compound  symmetry  case  method  min(E$_{T}$ − E$_{V}$, E$_{C}$ − E$_{T}$) for the deepest defect level [eV]
WTe$_{9}$O$_{30}$  R$\bar{3}$, rhombohedral  Sn incorporated on the O sublattice  ML-r2SCAN, against HSE06's band edges  1.08
yttrium scandium oxide (YSc$_{3}$O$_{6}$)  P2$_{1}$/m, monoclinic  Mg incorporated on the Sc sublattice  ML-r2SCAN, against HSE06's band edges  0.67
B$_{8}$SbAs$_{7}$  F$\bar{4}$3m, cubic  interstitial H atom  ML-r2SCAN, against HSE06's band edges  0.69
indium aluminum phosphide (InAl$_{3}$P$_{4}$)  P$\bar{4}$3m, cubic  Ni incorporated on the Al sublattice  ML-r2SCAN, against HSE06's band edges  0.94
barium strontium sulfide (BaSrS$_{2}$)  R$\bar{3}$m, rhombohedral  interstitial F atom  ML-r2SCAN, against HSE06's band edges  0.97
thallium iridium oxide (TlIrO$_{3}$)  Pnma, orthorhombic  Co incorporated on the Tl sublattice  ML-r2SCAN, against HSE06's band edges  0.315
MgSiAsP  I2$_{1}$2$_{1}$2$_{1}$, orthorhombic  interstitial N atom  ML-r2SCAN, against HSE06's band edges  0.76
RbCdSH  P6$_{3}$mc, hexagonal  Se incorporated on the H sublattice  ML-r2SCAN+rVV10, against HSE06's band edges  0.97
In$_{4}$SiTe$_{4}$  Pa$\bar{3}$, cubic  Sb incorporated on the Te sublattice  ML-r2SCAN, against HSE06's band edges  0.443
Ga2S3  Cc  Sn on S's site  ML-r2SCAN, against HSE06's band edges  1.21
aluminum gallium oxide (AlGaO$_{3}$)  R$\bar{3}$c, rhombohedral  interstitial Cl atom  ML-r2SCAN+rVV10, against HSE06's band edges  2.40
SiTeS  P21/c  interstitial H  ML-r2SCAN+rVV10, against HSE06's band edges  1.32
HfZrO$_{4}$ (hafnium zirconate)  P$\bar{1}$, triclinic  interstitial P atom  ML-r2SCAN, against HSE06's band edges  2.47
As2O3  P21  interstitial Na  ML-r2SCAN+rVV10, against HSE06's band edges  1.44
cesium scandium arsenide (Cs$_{3}$ScAs$_{2}$)  Ibam, orthorhombic  As vacancy  ML-r2SCAN, against HSE06's band edges  0.423
Sc$_{2}$CF$_{2}$  P$\bar{3}$m1, trigonal  interstitial H atom  ML-r2SCAN+rVV10, against HSE06's band edges  0.316
Cu2ZnIn2S5  Cm  Ni on In's site  ML-r2SCAN, against HSE06's band edges  0.410
Sr3Ge2Te6  R-3c  interstitial H  ML-r2SCAN, against HSE06's band edges  0.83
Mg2Ga2S5  C2  interstitial H  ML-r2SCAN+rVV10, against HSE06's band edges  1.04
YF$_{3}$ (yttrium(III) fluoride)  Pnma, orthorhombic  Ba incorporated on the Y sublattice  ML-r2SCAN, against HSE06's band edges  2.02
aluminum tantalum nitride (AlTaN$_{2}$)  P6$_{3}$/mmc, hexagonal  C incorporated on the N sublattice  ML-r2SCAN, against HSE06's band edges  0.142
indium gallium oxide (In$_{3}$GaO$_{6}$)  Ia$\bar{3}$, cubic  interstitial H atom  ML-r2SCAN, against HSE06's band edges  0.219
orthorhombic scandium(III) molybdate  -  interstitial H atom  ML-r2SCAN, against HSE06's band edges  1.02
ScNbO4  P2/c  Al on Nb's site  ML-r2SCAN, against HSE06's band edges  1.62
Mg2TeS  I-42d  Sb on Te's site  ML-r2SCAN+rVV10, against HSE06's band edges  1.57
YTaO4  C2/c  interstitial La  ML-r2SCAN, against HSE06's band edges  1.96
Sb$_{4}$S$_{5}$  P2$_{1}$/m, monoclinic  interstitial Ba atom  ML-r2SCAN+rVV10, against HSE06's band edges  0.51
Mg$_{5}$Zn$_{5}$Te$_{6}$Se$_{4}$  P$\bar{4}$m2, tetragonal  interstitial H atom  ML-r2SCAN, against HSE06's band edges  0.89
BaSe$_{3}$ (barium triselenide)  P$\bar{4}$2$_{1}$m, tetragonal  La incorporated on the Ba sublattice  ML-r2SCAN, against HSE06's band edges  0.462
Bi$_{2}$O$_{2}$(SO$_{4}$)  C2/c, monoclinic  interstitial Mg atom  ML-r2SCAN, against HSE06's band edges  1.05
gallium aluminum oxide (GaAl$_{3}$O$_{6}$)  P$\bar{1}$, triclinic  interstitial In atom  ML-r2SCAN, against HSE06's band edges  2.03
Cd$_{4}$SeTe$_{3}$  Pmn2$_{1}$, orthorhombic  Ag incorporated on the Cd sublattice  ML-r2SCAN+rVV10, against HSE06's band edges  0.350